Surrogate-model predictions

- monoclinic HfO2, Li interstitial adjacent to Ni at an interstitial site: ML-HSE06 binding energy with the Fermi level at the host's own trapped hole's level -0.56 eV
- 2H-AlN, Mo substituting for Al beside Ca substituting for Al: estimated HSE06 complex binding energy for total charge 0 0.68 eV